A fitted model's guesses.

At the ML-r2SCAN+rVV10 level, Ho3Ga4 (Immm) (remark: 4f levels left out) shows a predicted band gap of 0.00 eV. According to ML-r2SCAN+rVV10, a-Se-Ti (31 at.% Ti, balance Se) (remark: a learned potential made the glass) has a material density of 4.40 g/cm3. At the ML-r2SCAN level, the Mg2NiGe65Ir2 (1 1 0) surface (I4/mmm) shows a surface energy γ of 0.98 J/m². According to ML-r2SCAN+rVV10 with HSE06 band edges, a Cu3TaTe4 (110)/MgO2H2 (0001) heterostructure, lattice match 2 has a valence band step from MgO2H2 to Cu3TaTe4 of 2.56 eV. According to ML-r2SCAN+rVV10 with HSE06 band edges, P-4m2 InGaAs2(100) [zincblende (110)] on Fm-3m ThO2(110) has a valence band step from ThO2 to InGaAs2 of 3.38 eV. At the ML-HSE06 level, the Ba3FeHO4 (3 1 0) surface (I4/mcm) (from the bulk band edges) shows an ionization potential of 3.61 eV. According to ML-HSE06, Ag2SnRhF7 (Cmcm) has a predicted band gap of 3.02 eV. At the ML-HSE06 + spin-orbit coupling level, a Ga0.6875In0.3125Sb/InSb0.0625As0.9375 heterostructure (substrate: GaAs(001)) (remark: this method failed a lab check) shows a valence band step from InAs0.9375Sb0.0625 to In0.3125Ga0.6875Sb of 0.81 eV. According to ML-r2SCAN, an isolated Ru solute atom in face-centered cubic rhodium has a solution energy referenced to the solute's elemental chemical potential of 0.11 eV. At the ML-r2SCAN level, the ordered Cd0.5Zn1.5N (10-12) surface (P6_3/mmc) shows a surface energy γ of 0.68 J/m². At the ML-r2SCANh level, Ra2InSbO6 (Fm-3m) shows an electronic dielectric constant of 4.16. At the ML-r2SCAN+rVV10 level, PtAl3 (P4_2/mnm) shows a bulk elastic modulus of 129 GPa. According to ML-r2SCAN+rVV10 with HSE06 band edges, a GeS (100)/BeO (10-10) heterostructure has a valence band step from BeO to GeS of 3.52 eV. At the ML-r2SCAN level, the Pb3La2N4 (0 0 1) surface (C2/m) shows a surface energy γ of 0.12 J/m². At the ML-HSE06 level, a zirconium substitutional on yttrium (Zr_Y) in Y3BiO3 (C2/m) (remark: further charges may be stable) shows a charge-state transition level (1+/0) referenced to the VBM of 0.19 eV. According to ML-r2SCAN, a dilute Se solute in Cr (Im-3m) has a solution energy referenced to the solute's elemental chemical potential of 1.61 eV. According to ML-r2SCAN+rVV10, Na2CaNpTe4 (P2/m) has a hole effective mass mh* of 1.13 mₑ. At the ML-r2SCAN+rVV10 with HSE06 band edges level, Pd (110) deposited on Ca4P2O (001) (remark: this method failed a lab check) shows a Schottky barrier to the conduction band of 0.81 eV. At the ML-r2SCAN level, Li13Ni4Ga3 (P4_2/nmc) shows a predicted band gap of 0.00 eV. At the ML-HSE06 level, C on O's site in Y2Si2O7 (P21/c) (remark: further charges may be stable) shows a charge-state transition level (0/1−) referenced to the VBM of 3.76 eV. According to ML-r2SCAN+rVV10, TaN (100)/monolayer MoSi2N4 has a work per unit area to rigidly separate the interface of 0.85 J/m². According to ML-HSE06 on a learned potential's paths, interstitial sodium diffusion in NaAgC5O5·2H2O (Pbcm) (ion charge: 2, path: the easiest) has a migration barrier Em of 0.36 eV. At the ML-r2SCAN+rVV10 with HSE06 band edges level, Ta2Se (001) deposited on InGaAs2 (100) [zincblende (110)] (remark: this method failed a lab check) shows a Schottky barrier to the conduction band of -0.16 eV. According to ML-r2SCAN+rVV10 with HSE06 band edges, P4/nmm PrSF(001) on I4/mmm SrO2(001) (remark: 4f levels left out) has a valence band step from SrO2 to PrSF of -0.39 eV. At the ML-r2SCAN with HSE06 band edges level, a lithium substitutional on calcium (Li_Ca) in SrCaSn (Pnma) (remark: further charges may be stable) shows a charge-state transition level (0/1−) referenced to the VBM of 0.00 eV. According to ML-r2SCAN+rVV10, amorphous Zn58Ni25Zr17 oxide (remark: a learned potential made the glass) has a formation energy E_f of -2.02 eV per atom. At the ML-r2SCAN level, LaFeSb4 (P2/m) shows a G of 34.4 GPa. At the ML-r2SCAN level, the DyGe6Se8 (11-20) surface (R-3) shows an oxygen adsorption energy calculated with the r²SCAN functional of 0.35 eV. According to ML-r2SCAN, BeRe4Au (I222) has an unscreened plasma frequency of 4.22 eV. At the ML-r2SCAN+rVV10 with HSE06 band edges level, TaN (100)/monolayer WSSe (Se side down) (remark: this method failed a lab check) shows a Schottky barrier to the conduction band of 0.43 eV. According to ML-r2SCAN+rVV10, Sb and Ca on each other's sites in K2CaMgSb2 (P-4m2) (charge: 0) has a swap energy ΔE_swap for two nearby atoms of 3.77 eV. According to ML-r2SCAN+rVV10, P63/mmc Ti(10-10) on P21/c Pd7Se2(100) (remark: this method failed a lab check) has an interfacial work of separation of 4.86 J/m².